Estimates from a network trained on simulations for materials that may not exist (not first-principles results):

Formula; Space group; Theory; Reflectance (λ = 650 nm) [%]
LiCaYCd2Cu; I4mm; ML-r²SCAN; 66.0